Estimated by a model fitted to DFT

## α-quartz GeO2 (space group P3121), Si on Ge's site next to Zn on Ge's site
ML-HSE06 hybrid DFT results
remark: shallow levels aren't counted
transition level ε(0/-) measured from the VBM: 2.08 eV

## β-Si3N4 (space group P63/m), Na on Si's site next to Te on N's site
ML-predicted HSE06 hybrid DFT results
pair binding energy (energy released on pairing) for Na_Si (q = -1) + Te_N (q = +1) → (Na_Si–Te_N) (q = 0): 3.53 eV

## cuprite Cu2O, complex formed by Cu-site Na and a H interstitial
ML-predicted HSE06 hybrid DFT results
remark: shallow levels aren't counted
transition level ε(0/-) measured from the VBM: 1.5 eV

## HfO2 (space group Pca21), O-vacancy-assisted migration of O-site P, polar orthorhombic, q=-1
ML-r2SCAN meta-GGA results
migration barrier: 2.82 eV

## MgO (space group Fm-3m), vacancy of O next to interstitial Ni
ML-predicted HSE06 hybrid DFT results
pair binding energy (energy released on pairing) for E_F at midgap: 0.76 eV

## α-Al2O3 (space group R-3c), complex formed by Al-site Cd and O-site Se
surrogate HSE06 hybrid DFT results
pair binding energy (energy released on pairing) for Cd_Al (q = -1) + Se_O (q = +1) → (Cd_Al–Se_O) (q = 0): 0.96 eV

## 4H-SiC, complex formed by C-site Bi and Si-site S
ML-predicted HSE06 hybrid DFT results
remark: shallow levels aren't counted
transition level ε(+/0) measured from the VBM: 2.52 eV

## CaF2 (space group Fm-3m), complex formed by Ca-site Mo and Ca-site Na
ML-predicted HSE06 hybrid DFT results
pair binding energy (energy released on pairing) for Mo_Ca (q = -1) + Na_Ca (q = -1) → (Mo_Ca–Na_Ca) (q = -2): -0.33 eV

## zinc-blende GaAs (space group F-43m), complex formed by Ga-site Hf and Ga-site Mo
ML-predicted HSE06 hybrid DFT results
pair binding energy (energy released on pairing) for Hf_Ga (q = +1) + Mo_Ga (q = +1) → (Hf_Ga–Mo_Ga) (q = +2): -0.12 eV

## wurtzite AlN (space group P63mc), Mn on Al's site next to Sn on Al's site
estimated HSE06 hybrid DFT results
pair binding energy (energy released on pairing) for neutral defects: 3.01 eV

## Ge (space group Fd-3m), F interstitial migration, diamond-cubic, q=+1
estimated HSE06 hybrid DFT results
migration barrier: 1.59 eV

## m-ZrO2, complex formed by a C interstitial and a Fe interstitial
ML-predicted HSE06 hybrid DFT results
remark: shallow levels aren't counted
transition level ε(+/0) measured from the VBM: 3.06 eV

## sphalerite (ZnS), complex formed by Zn-site Ag and a Fe interstitial
ML-predicted HSE06 hybrid DFT results
pair binding energy (energy released on pairing) for Ag_Zn (q = -1) + Fe_i (q = 0) → (Ag_Zn–Fe_i) (q = -1): 0.27 eV

## zinc-blende GaSb (space group F-43m), K on Ga's site next to interstitial Co
surrogate HSE06 hybrid DFT results
remark: shallow levels aren't counted
transition level ε(+/0) measured down from the CBM: 0.7 eV

## C-type Sc2O3, complex formed by Sc-site Ge and Sc-site Ti
ML-predicted HSE06 hybrid DFT results
pair binding energy (energy released on pairing) for Ge_Sc (q = -1) + Ti_Sc (q = -1) → (Ge_Sc–Ti_Sc) (q = -2): 0.05 eV

## ceria (CeO2) (space group Fm-3m), complex formed by a Cu interstitial and a F interstitial
ML-estimated HSE06 hybrid DFT results
pair binding energy (energy released on pairing) for Cu_i (q = +1) + F_i (q = -1) → (Cu_i–F_i) (q = 0): 0.62 eV

## MoS2 (space group P63/mmc), Ga interstitial migration, bulk 2H, q=+3
ML-r2SCAN meta-GGA results
migration barrier: 1.12 eV

## monoclinic Ga2O3, complex formed by Ga-site B and Ga-site Ti
ML-predicted HSE06 hybrid DFT results
remark: shallow levels aren't counted
transition level ε(+/0) measured from the VBM: 3.54 eV

## wurtzite ZnO (space group P63mc), complex formed by Zn-site Ga and a Cu interstitial
ML-estimated HSE06 hybrid DFT results
pair binding energy (energy released on pairing) for neutral defects: -0.53 eV

## cubic Y2O3 (space group Ia-3), Be on Y's site next to interstitial Cu
ML-estimated HSE06 hybrid DFT results
pair binding energy (energy released on pairing) for E_F at the CBM: 0.79 eV

## 2H-WSe2 (space group P63/mmc), complex formed by W-site Hf and W-site Ta
ML-estimated HSE06 hybrid DFT results
pair binding energy (energy released on pairing) for neutral defects: 0.13 eV

## bixbyite In2O3 (space group Ia-3), Li on In's site next to Mg on In's site
ML-HSE06 hybrid DFT results
remark: shallow levels aren't counted
transition level ε(+/0) measured from the VBM: 0.61 eV

## diamond cubic Si (space group Fd-3m), interstitial Cl next to interstitial Fe
estimated HSE06 hybrid DFT results
pair binding energy (energy released on pairing) for neutral defects: 0.7 eV

## alpha-quartz SiO2 (space group P3221), interstitial F next to interstitial Na
ML-HSE06 hybrid DFT results
pair binding energy (energy released on pairing) for E_F at the VBM: -0.63 eV

## wurtzite GaN, complex formed by a Cl interstitial and a K interstitial
ML-HSE06 hybrid DFT results
pair binding energy (energy released on pairing) for Cl_i (q = +1) + K_i (q = +1) → (Cl_i–K_i) (q = +2): -0.11 eV

## anatase TiO2 (space group I41/amd), I on O's site next to Sr on Ti's site
ML-predicted HSE06 hybrid DFT results
remark: shallow levels aren't counted
transition level ε(5+/3+) measured from the VBM: 0.75 eV

## ZnGaInO4 (space group P2/m), complex formed by In-site B and a F interstitial, ordered mixed crystal
estimated HSE06 hybrid DFT results
remark: shallow levels aren't counted
transition level ε(+/0) measured from the VBM: 0.84 eV

## zinc-blende GaP, complex formed by Ga-site Sn and Ga-site Ta
ML-estimated HSE06 hybrid DFT results
pair binding energy (energy released on pairing) for Sn_Ga (q = +1) + Ta_Ga (q = +1) → (Sn_Ga–Ta_Ga) (q = +2): -0.26 eV

## 2H-WS2 (space group P63/mmc), Na on W's site next to interstitial Cr
estimated HSE06 hybrid DFT results
pair binding energy (energy released on pairing) for E_F at the VBM: 1.88 eV

## rutile SnO2 (space group P42/mnm), Hf on Sn's site next to a vacancy of Sn
ML-estimated HSE06 hybrid DFT results
pair binding energy (energy released on pairing) for neutral defects: 1.06 eV

## BeO (space group P63mc), Ta migration by the interstitial mechanism, wurtzite, charge +3
surrogate r2SCAN meta-GGA results
migration barrier: 2.4 eV

## zinc-blende CdTe (space group F-43m), vacancy of Te next to interstitial Mn
ML-HSE06 hybrid DFT results
pair binding energy (energy released on pairing) for V_Te (q = 0) + Mn_i (q = +1) → (V_Te–Mn_i) (q = +1): 0.86 eV